Surrogate-model predictions

- tetragonal NiSi<sub>3</sub>P<sub>4</sub> (100)/scheelite-type CaZnF<sub>4</sub> (001) junction: ML-r2SCAN+rVV10 ideal work of separation (W<sub>sep</sub>) 0.43 J m⁻²
- rhombohedral Ni<sub>3</sub>Se<sub>2</sub> (01-12)/orthorhombic ScGe<sub>2</sub> (021) junction: ML-r2SCAN+rVV10 ideal work of separation (W<sub>sep</sub>) 1.89 J m⁻²
- hexagonal Ho (0001)/tetragonal CoSn<sub>2</sub> (110) junction: ML-r2SCAN+rVV10 ideal work of separation (W<sub>sep</sub>) 2.99 J m⁻²
- MgB<sub>2</sub> (10−11) covered by Pt<sub>3</sub>Sn (111): ML-r2SCAN+rVV10 (remark: this method has passed no lab check, and failed one on pairs that react) separation work 2.88 J m⁻²
- cubic SrF<sub>2</sub> (111)/L-Mg<sub>2</sub>NF (001) junction: ML-r2SCAN+rVV10 ideal work of separation (W<sub>sep</sub>) 0.57 J m⁻²
- P4/mmm NbIr(101) on F-43m ZnTe(111)A: ML-r2SCAN+rVV10 (remark: this method failed a lab check: work of separation) ideal work of separation (W<sub>sep</sub>) 1.68 J m⁻²
- anti-ThCr2Si2-type Gd<sub>2</sub>BiO<sub>2</sub> (001)/trigonal CaMg<sub>2</sub>As<sub>2</sub> (10-11) junction: ML-r2SCAN+rVV10 (remark: this method failed a lab check: work of separation) ideal work of separation (W<sub>sep</sub>) 1.06 J m⁻²
- cubic Mo<sub>3</sub>Si (100)/hexagonal YCu<sub>5</sub> (10-10) junction: ML-r2SCAN+rVV10 ideal work of separation (W<sub>sep</sub>) 3.47 J m⁻²
- cubic CsBr (110)/half-Heusler LiZnN (110) junction: ML-r2SCAN+rVV10 ideal work of separation (W<sub>sep</sub>) 0.46 J m⁻²
- trigonal PtSe<sub>2</sub> (0001)/trigonal IrGe<sub>4</sub> (10-11) junction: ML-r2SCAN+rVV10 ideal work of separation (W<sub>sep</sub>) 0.57 J m⁻²
- cubic TmAu (110)/ferroelectric orthorhombic ZrO<sub>2</sub> (110) junction: ML-r2SCAN+rVV10 (remark: this method failed a lab check: work of separation) ideal work of separation (W<sub>sep</sub>) 2.5 J m⁻²
- orthorhombic Hf<sub>3</sub>AlN (001)/tetragonal MoO<sub>2</sub> (100) junction: ML-r2SCAN+rVV10 ideal work of separation (W<sub>sep</sub>) 3.06 J m⁻²
- monoclinic MoO<sub>2</sub> (10-1)/orthorhombic RbO (011) junction: ML-r2SCAN+rVV10 (remark: this method failed a lab check: work of separation) ideal work of separation (W<sub>sep</sub>) 0.65 J m⁻²
- fcc Ag (111)/monoclinic Al<sub>2</sub>O<sub>3</sub> (100) junction: ML-r2SCAN+rVV10 (remark: this method failed a lab check: work of separation) ideal work of separation (W<sub>sep</sub>) 0.5 J m⁻²
- Pm-3m MgPd(110) on Pm-3m VRh3(100): ML-r2SCAN+rVV10 ideal work of separation (W<sub>sep</sub>) 3.46 J m⁻²
- hexagonal AlB<sub>2</sub> (10-11)/tetragonal MnO<sub>2</sub> (110) junction: ML-r2SCAN+rVV10 (remark: this method failed a lab check: work of separation) ideal work of separation (W<sub>sep</sub>) 2.3 J m⁻²
- orthorhombic CaCl<sub>2</sub> (100)/cubic CdSe (100) junction: ML-r2SCAN+rVV10 ideal work of separation (W<sub>sep</sub>) 0.36 J m⁻²
- L12 NbRh<sub>3</sub> (100)/β-Mg<sub>2</sub>V<sub>2</sub>O<sub>7</sub> (001) junction: ML-r2SCAN+rVV10 (remark: this method failed a lab check: work of separation) ideal work of separation (W<sub>sep</sub>) 1.89 J m⁻²
- cubic LuMg (110)/CsCl-type NdHg (111) junction: ML-r2SCAN+rVV10 ideal work of separation (W<sub>sep</sub>) 2 J m⁻²
- R-3m KNdTe2(10-11) on P63/mmc SrAgP(10-10): ML-r2SCAN+rVV10 ideal work of separation (W<sub>sep</sub>) 0.71 J m⁻²
- Im-3m Ra(110) on Ccce AuSn4(001): ML-r2SCAN+rVV10 ideal work of separation (W<sub>sep</sub>) 1.44 J m⁻²
- cubic Fe (110)/tetragonal Dy<sub>2</sub>O<sub>2</sub>Te (102) junction: ML-r2SCAN+rVV10 (remark: this method failed a lab check: work of separation) ideal work of separation (W<sub>sep</sub>) 1.63 J m⁻²
- B2 YAg (100)/hexagonal Ru<sub>7</sub>B<sub>3</sub> (10-10) junction: ML-r2SCAN+rVV10 ideal work of separation (W<sub>sep</sub>) 4.6 J m⁻²
- P-3m1 Tm2O2S(0001) on Fm-3m Cs2TeBr6(111): ML-r2SCAN+rVV10 ideal work of separation (W<sub>sep</sub>) 0.33 J m⁻²